compound; symmetry; functional; phonon-limited resistivity at 300 K [μΩ cm]
Co2PdSi; Fm-3m; ML-DFT-PBEsol; 12.7
intermetallic AlZn; Pm-3m, no. 221; ML-DFT-r2SCAN; 4.63
intermetallic ScPt2Zn; Fm-3m, no. 225; ML-PBEsol+SOC; 14.3
Re2Be2ScSmC4; Amm2, no. 38; ML-DFT-r2SCAN; 55
intermetallic ZrWIn; Pnma, no. 62; ML-DFT-r2SCAN; 47
intermetallic Cu4Pd3; I4/mmm, no. 139; ML-DFT-PBEsol; 2.71
intermetallic Ti2Cr10CoAg; Pm, no. 6; ML-PBEsol+SOC; 82
VIn6Fe3; P-3m1; ML-DFT-r2SCAN; 63
LaCu3P2 (lanthanum copper phosphide); I-4, no. 82; ML-DFT-r2SCAN; 70
Fe3Mn6Ti9H2N; F-43m, no. 216; ML-DFT-r2SCAN; 101
intermetallic LaRhZn11; C2/m, no. 12; ML-DFT-r2SCAN; 31.2
Nb15C8Sb; Cm, no. 8; ML-DFT-PBEsol; 74
intermetallic Sn4AuHg; Pmc21, no. 26; ML-DFT-r2SCAN; 36.6
intermetallic Ho2In2PdAu3; C2, no. 5; ML-DFT-r2SCAN; 28.1
Sr2Ge2Si; Fmmm, no. 69; ML-DFT-r2SCAN; 70
BaPdSnBi; Cmcm; ML-DFT-r2SCAN; 37.9
ordered Cs0.5K3.5Br; R-3m, no. 166; ML-DFT-r2SCAN; 10.1
BaNiNp2S4 (barium nickel neptunium sulfide); Cmcm, no. 63; ML-DFT-r2SCAN; 91
intermetallic CaAu2; Imma, no. 74; ML-PBEsol+SOC; 12.9
Y2Ca2C3S; C2/m, no. 12; ML-PBEsol+SOC; 58
intermetallic In15SnBi4; P4/mmm, no. 123; ML-PBEsol+SOC; 31.3
LaRhC (lanthanum rhodium carbide); P63/mcm, no. 193; ML-DFT-r2SCAN; 23.9
intermetallic Sr3AcPt6Au2; I4mm, no. 107; ML-DFT-r2SCAN; 23.5
AcSnGe (actinium tin germanide); Cmcm, no. 63; ML-PBEsol+SOC; 35.0
intermetallic Pd4AuBi; P4/mmm, no. 123; ML-DFT-r2SCAN; 9.0
GaRu; Cmcm; ML-PBEsol+SOC; 24.1
intermetallic Li7Mg6Pb4; Pnma, no. 62; ML-DFT-r2SCAN; 36.2
SmRh3; Fm-3m; ML-DFT-r2SCAN; 28.3
intermetallic Sc3Cu2Ru5Ag10; P4/mmm, no. 123; ML-DFT-r2SCAN; 19.5
Zr2LaCN2; Pbcm, no. 57; ML-DFT-r2SCAN; 35.5
Sc4GaN2 (scandium gallium nitride); P-3c1, no. 165; ML-DFT-r2SCAN; 42.4
Ta4AsS; P4mm, no. 99; ML-PBEsol+SOC; 36.4